Machine-learning estimates, not calculations

[ML-r²SCAN+rVV10] P31c Ge3N4 (10-10) covered by Pa-3 PdAs2 (110) (remark: this method failed a lab check: work of separation): W_sep = 2 J m⁻²
[ML-r²SCAN+rVV10] P63/mmc ZrNi3(10-11) on P6/mmm ScB2(0001): W_sep = 5.7 J m⁻²
[ML-r²SCAN+rVV10] Fm-3m Pt(100) on R-3m KNdTe2(0001) (remark: this method failed a lab check: work of separation): W_sep = 0.7 J m⁻²
[ML-r²SCAN+rVV10] P3121 GaAsO4 (01-12) covered by P63/mcm Ti5Si3 (10-10) (remark: this method failed a lab check: work of separation): W_sep = 4 J m⁻²
[ML-r²SCAN+rVV10] R-3m RbHoSe2 (10-14) covered by P63/mmc Cr2AlC (0001) (remark: this method failed a lab check: work of separation): W_sep = 1.6 J m⁻²
[ML-r²SCAN+rVV10] P21/c LaVO4 (010) covered by R-3m NaRhO2 (10-14): W_sep = 0.8 J m⁻²
[ML-r²SCAN+rVV10] Ir (111)/ZnWO4 (010) interface (remark: this method failed a lab check: a work of adhesion's change between two substrates): W_sep = 1 J m⁻²
[ML-r²SCAN+rVV10] P21/m PbTi3O7(001) on P63mc ZnS(0001)A: W_sep = 1 J m⁻²
[ML-r²SCAN+rVV10] Pnma GeSe (001) covered by Pm-3m KTaO3 (110): W_sep = 0.8 J m⁻²
[ML-r²SCAN+rVV10] P4/nmm BiOCl (001) covered by F-43m GaP (110): W_sep = 0.2 J m⁻²
[ML-r²SCAN+rVV10] Fm-3m Au(111) on Cmcm BaCu4S3(010) (remark: this method failed a lab check: work of separation): W_sep = 0.7 J m⁻²
[ML-r²SCAN+rVV10] P4/mbm Mo3B2(100) on P63/mmc PdTe(10-11): W_sep = 2.9 J m⁻²
[ML-r²SCAN+rVV10] R-3m PdCoO2(01-15) on P21/c Bi2O3(010) (remark: this method failed a lab check: work of separation): W_sep = 1.2 J m⁻²
[ML-r²SCAN+rVV10] P-421c Pd4S(100) on P4/mmm NbRu(111): W_sep = 4.5 J m⁻²
[ML-r²SCAN+rVV10] P63mc CdSe(0001)A on F-43m AlSb(111)B: W_sep = 1.6 J m⁻²
[ML-r²SCAN+rVV10] Fm-3m ScS (100) covered by I4/mmm VNi3 (112): W_sep = 2.2 J m⁻²
[ML-r²SCAN+rVV10] F-43m CuBr (110) covered by Fm-3m CsH (110): W_sep = 0.4 J m⁻²
[ML-r²SCAN+rVV10] Ag (001)/baddeleyite-structured HfO2 (111) interface (remark: this method failed a lab check: a work of adhesion's change between two substrates): W_sep = 0.7 J m⁻²
[ML-r²SCAN+rVV10] Re (0001)/rutile-structured TiO2 (100) interface (remark: this method failed a lab check: a work of adhesion's change between two substrates): W_sep = 1.4 J m⁻²
[ML-r²SCAN+rVV10] P42/mnm ZnF2 (100) covered by Im-3m W (100) (remark: this method failed a lab check: work of separation): W_sep = 2.3 J m⁻²
[ML-r²SCAN+rVV10] R-3 NiTiO3 (0001) covered by Fd-3m C (111): W_sep = 1.3 J m⁻²
[ML-r²SCAN+rVV10] Fd-3m ZnAl2O4 (100) covered by Pnma SrHfO3 (010): W_sep = 2.5 J m⁻²
[ML-r²SCAN+rVV10] Cmcm V2B3 (010) covered by P6/mmm YGa2 (0001): W_sep = 3.3 J m⁻²
[ML-r²SCAN+rVV10] F-43m TiPtGe (100) covered by P42/mnm CoGa3 (001) (remark: this method failed a lab check: work of separation): W_sep = 3.1 J m⁻²